| Crystal | Space group | System | Method | Remark | Transition level above valence band (0/-1) [eV] |
|---|---|---|---|---|---|
| Ba3HfF10 | Cmcm | Ti on Hf's site | ML-r2SCAN with HSE06 band edges | further charges may be stable | 6.42 |